Br1 F1 La2 S1 Te1 (space group P1)
functional: ML-r2SCAN+rVV10
phonon contribution to the Helmholtz free energy (T = 100 K): 21.9 meV atom⁻¹

Au1 O3 V1 (space group P21/m)
functional: ML-r2SCAN+U
phonon contribution to the Helmholtz free energy (T = 100 K): 64.6 meV atom⁻¹

RbDyHgTe3 (space group Cmcm)
functional: ML-r2SCAN+rVV10
phonon contribution to the Helmholtz free energy (T = 100 K): 3.6 meV atom⁻¹

Be1 H5 In1 (space group P21)
functional: ML-r2SCAN
phonon contribution to the Helmholtz free energy (T = 100 K): 160.9 meV atom⁻¹

In1 La2 O7 Sb1 (space group Imma)
functional: ML-r2SCAN
phonon contribution to the Helmholtz free energy (T = 100 K): 57.7 meV atom⁻¹

Lu1 S1 Se1 (space group P-1)
functional: ML-r2SCAN
phonon contribution to the Helmholtz free energy (T = 100 K): 23.6 meV atom⁻¹

Ag1 Zr2 (space group Pnnm)
functional: ML-r2SCAN
phonon contribution to the Helmholtz free energy (T = 100 K): 17.7 meV atom⁻¹

Cu1 O8 (space group R-3m)
functional: ML-r2SCAN+rVV10
phonon contribution to the Helmholtz free energy (T = 100 K): 65.3 meV atom⁻¹